Sn14O15 (space group P-1, no. 2) by ML-r2SCAN+U => band gap pressure coefficient -179 meV/GPa